Calculated results with some random noise added

ferroelectric orthorhombic HfO₂, defect pair of hafnium-site scandium and hydrogen in an interstitial position by approximate HSE06 => Eb (energy cost of separating the pair) for (Sc(Hf)–Hᵢ) (q = +1) from Sc(Hf) (q = 0) + Hᵢ (q = +1) 0.1 eV